Machine-learning estimates for real and hypothetical materials (not first-principles results):

formula & symmetry & method & optical dielectric constant (real part, 633 nm) \\
\hline
intermetallic V$_{4}$RhNi & C2/m & ML-DFT-r2SCAN & -4 \\
NbFe18B3P10 & C2/m & ML-DFT-r2SCAN & 4 \\
intermetallic Pd$_{4}$PtAu$_{5}$ & P$\bar{1}$ & ML-DFT-r2SCAN & -9 \\
intermetallic CaCo$_{9}$Ni$_{3}$ & P$\bar{1}$ & ML-DFT-r2SCAN & -8 \\
Sr3Ca2La7Ga & R-3m & ML-DFT-r2SCAN & -9 \\
intermetallic Y$_{2}$Ru$_{5}$Al$_{9}$ & I4/mmm & ML-DFT-r2SCAN & 7 \\
Pt$_{2}$V$_{4}$SiP & P$\bar{3}$m1 & ML-DFT-r2SCAN & 3 \\
Y$_{4}$AsSe$_{3}$ & Cmmm & ML-DFT-r2SCAN & -2 \\